Properties predicted by machine learning for real and hypothetical materials (not calculations):

Calculations on Pt3SeS2 in C2/c with ML-r2SCAN+rVV10 yield an energy distance from the lowest conduction band to the next of 0.62 eV.